Ga$_{4}$ScHf$_{6}$Na$_{3}$N$_{14}$ (Fddd) by ML-r2SCAN => enthalpy of formation -1.29 eV/atom
Ba4Se3S (P4/mmm) by ML-r²SCAN+rVV10 (remark: without LO-TO splitting) => highest Γ-point phonon frequency 180 1/cm
β-AlGaO3/β-In0.25Ga1.75O3 on β-AlGaO3(−201) by an ML model of a dielectric-dependent hybrid + SOC (remark: this method failed a lab check) => valence-band edge of the first layer above that of the second layer -0.41 eV
amorphous SnGeInAlO$_{x}$ (Sn:Ge:In:Al = 47:23:16:14) by ML-r²SCAN with HSE06's shift (remark: a learned potential made the glass; this method failed a lab check) => estimated Tauc band gap 2.70 eV
amorphous Ti0.8Y0.2O2.1 on GaN by ML-r²SCAN with hybrid band edges (remark: a learned potential made the glass; this method failed a lab check) => conduction-edge offset (insulator relative to the semiconductor) 0.77 eV
Mg14SnBi (P-6m2) by ML-r2SCAN => enthalpy of formation -0.03 eV/atom
NbSe$_{2}$ contact to MoSSe monolayer (Se side down) by ML-r²SCAN+rVV10 with HSE06 band edges (remark: this method failed a lab check) => Φ$_{Bn}$ 1.73 eV
AgFe (P4/mmm), (101) face by ML-BEEF-vdW, on RPBE's structures => E$_{ads}$ of COOH (BEEF-vdW) -0.80 eV
crystalline TcBe on amorphous Al2O3 with 4.5 O/nm² between them by ML-r2SCAN (remark: a learned potential made the glass) => unrelaxed work of adhesion 2.33 J m-2
tungsten containing dissolved lithium at 400 kelvin by ML-r2SCAN => grain boundary segregation free energy -0.85 eV
CaNiRh2Sb2 (P63/mmc), (10-14) surface by an ML model of the study of adsorption in HSE06 (starting from r²SCAN's structures) => HSE06-calculated sulfur adsorption energy ΔE_S -1.70 eV
RhAgS$_{2}$ (R3m) by ML-r2SCAN => effective mass of electrons 0.32 mₑ
GaAs$_{0.875}$Sb$_{0.125}$/Al$_{0.625}$Ga$_{0.375}$As heterojunction grown on GaAs(110) by ML-HSE06 + SOC (remark: this method failed a lab check) => valence-band edge of the first layer above that of the second layer 0.59 eV
amorphous HfAlSiO$_{x}$ (Hf:Al:Si = 68:18:14) by ML-r²SCAN+rVV10 (remark: a learned potential made the glass) => mass density 7.56 g/cc
amorphous In–Ag–Te–Se (12 at.% In, 4 at.% Ag, 26 at.% Te and 58 at.% Se) by ML-r²SCAN+rVV10 (remark: a learned potential made the glass) => energy of formation from the elements -0.09 eV/atom
amorphous Zr60Nb36Lu4 oxide by ML-r²SCAN+rVV10 (remark: a learned potential made the glass) => mass density 5.34 g/cc